Output of a DFT surrogate:

Zn2Al3Mn2ScO12 [Cm] was studied in ML-r2SCAN+U, where its elastic constant (C12) equals 117 GPa.
Within ML-r²SCAN, AlCo2NaS4 [I-42m] is found to have an elastic constant (C12) of 49 GPa.